Task: estimate the ML-r2SCAN result for orthorhombic CaRuCoB6 [Imm2, no. 44].
Answer: largest atomic magnetic moment 0.56 Bohr magnetons

Task: estimate the ML-r²SCAN+U result for trigonal SrCo2(AsO4)2 [P-3, no. 147].
Answer: largest atomic magnetic moment 2.58 Bohr magnetons